# Neural-network predictions (not calculations)

vanadium ruthenium silicide VRuSi<sub>2</sub> [Pmc2<sub>1</sub>] by ML-r2SCAN => cohesive energy 5.54 eV/atom
lithium zirconium oxide Li<sub>8</sub>ZrO<sub>6</sub> [R-3] by ML-r2SCAN => cohesive energy 4.76 eV/atom
Ca2 Sb1 Se2 [P4/mbm] by ML-r²SCAN+rVV10 => cohesive energy 4.09 eV/atom
Ni-Ba-Zn compound NiBa<sub>2</sub>Zn<sub>2</sub> [Cmmm] by ML-r2SCAN => cohesive energy 2.37 eV/atom
cubic Ag1 Cl6 Ir1 K2 [Fm-3m] by ML-r²SCAN+rVV10 => cohesive energy 3.36 eV/atom
Sn-Pd-Al compound Sn<sub>2</sub>PdAl [P2<sub>1</sub>/m] by ML-r2SCAN => cohesive energy 3.81 eV/atom
NbAl [Pbam] by ML-r2SCAN => cohesive energy 5.36 eV/atom
neptunium niobium selenide Np<sub>2</sub>NbSe<sub>6</sub> [C2/m] by ML-r²SCAN+rVV10 => cohesive energy 4.95 eV/atom
rubidium palladium selenide RbPdSe [Pnma] by ML-r2SCAN => cohesive energy 3.20 eV/atom
yttrium tantalum carbide YTaC<sub>2</sub> [R-3m] by ML-r2SCAN => cohesive energy 7.50 eV/atom
Sc-Pt-Os compound Sc<sub>5</sub>PtOs<sub>4</sub> [P4/mmm] by ML-r2SCAN => cohesive energy 6.51 eV/atom
lithium cobalt nickel silicide LiCo<sub>3</sub>Ni<sub>4</sub>Si<sub>14</sub> [R3] by ML-r2SCAN => cohesive energy 4.85 eV/atom
Mn3 Ni5 Rh5 Si2 [I4/mcm] by ML-r2SCAN => cohesive energy 5.05 eV/atom
Ni-Au compound Ni<sub>3</sub>Au<sub>4</sub> [I4/mmm] by ML-r2SCAN => cohesive energy 3.91 eV/atom
La-Y-Sc compound La<sub>12</sub>Y<sub>6</sub>Sc [R-3] by ML-r2SCAN => cohesive energy 3.94 eV/atom
Ba-Zn-In compound BaZnIn [C2/m] by ML-r²SCAN+rVV10 => cohesive energy 2.56 eV/atom
calcium iridium silicide Ca<sub>3</sub>Ir<sub>2</sub>Si [C2/c] by ML-r2SCAN => cohesive energy 4.83 eV/atom
Pd3ScO4 [Pm-3n] by ML-r2SCAN => cohesive energy 4.86 eV/atom
Li2Ca2Sn2Te5 [P-3m1] by ML-r²SCAN+rVV10 => cohesive energy 3.57 eV/atom
copper tungsten oxide Cu<sub>4</sub>WO<sub>5</sub> [I4] by ML-r2SCAN => cohesive energy 4.88 eV/atom
Co7 Cr1 Cu1 Ti5 V4 [Cmmm] by ML-r2SCAN => cohesive energy 4.82 eV/atom
niobium molybdenum aluminum silicide Nb<sub>4</sub>MoAl<sub>2</sub>Si [I4/mcm] by ML-r2SCAN => cohesive energy 5.84 eV/atom
Ac1 Mo1 O6 [P2<sub>1</sub>/m] by ML-r²SCAN+rVV10 => cohesive energy 5.81 eV/atom
Sc-Fe compound Sc<sub>5</sub>Fe [C2/m] by ML-r2SCAN => cohesive energy 4.08 eV/atom